Surrogate-model predictions

[estimated r2SCAN+rVV10] cubic FeNi3(110)/tetragonal Nb5Se4(100): work of separation = 2.4 J/m²
[estimated r2SCAN+rVV10] cubic FeNi3(111)/hexagonal Hf2S(0001): work of separation = 4.6 J/m²
[estimated r2SCAN+rVV10] cubic NiSi2(111)/hexagonal Tc(10-10): work of separation = 3.8 J/m²
[estimated r2SCAN+rVV10] cubic Cu(111)/tetragonal K2MgH4(001) (remark: this method failed a lab check: work of separation): work of separation = 0.5 J/m²